Surrogate-model predictions

Cccm SrGa2Te4(010) on Fm-3m CaF2(111) by ML-r2SCAN+rVV10 => work per unit area to separate the interface into two free surfaces 0.31 J m⁻²